# Predictions of a model fitted to DFT

vanadium antimonide VSb2 in Fddd, orthorhombic | ML-DFT-PBEsol | formation energy -0.11 eV per atom